Estimates, from a fitted model

For each compound: ML-estimated band gap [eV]; ML-estimated atomic volume [Å³]; ML-estimated thermal conductivity [W/(m K)]
K0.97Na0.03Sb = 0.87, 38.0, 0.79
EuCu2SnSe3.75S0.25 = 1.55, 24.3, 0.96
La0.36Eu0.64SO = 1.73, 17.90, 2.63
Ho2TeO2 = 2.15, 18.84, 4.19
IrSb0.97Bi0.03S = 1.29, 18.27, 9.4
Ca(CdN)2 = 1.23, 14.99, 7.2
RbNd9(Ba2Se9)2 = 2.10, 28.8, 0.96
Mn2.76Zn0.24O4 = 2.29, 10.68, 4.25
GaP0.9Sb0.1 = 1.95, 21.0, 23.0
Li1.672Zn1.06Si0.95Ag0.418Se4 = 2.81, 22.3, 1.09
R-3m NaTlTeS = 1.15, 28.3, 0.67
P42/mnm Ni2Li2WO5 = 1.67, 9.39, 4.39
Zn3O4I2 = 3.08, 18.41, 1.81
In1.2Sc0.8Cu2O5 = 2.30, 11.62, 4.92
P21/c YPSe3 = 1.87, 25.1, 1.67
CsLa2Fe3Ag3Te8 = 0.59, 29.8, 0.62
Cs3Bi0.6Sb1.4Br9 = 2.41, 38.3, 0.259
Cmcm ZnCo2S3 = 1.09, 16.77, 4.20
AsBrS = 2.40, 26.1, 1.39
barium monofluorophosphate = 7.53, 15.07, 1.72
Ca0.1Ge0.9Se = 1.25, 24.3, 0.86
Ge0.4Ti0.6Se2 = 0.47, 22.7, 1.57
TlAuI3 = 1.09, 36.7, 0.368
KLi3Te2 = 3.11, 26.8, 2.26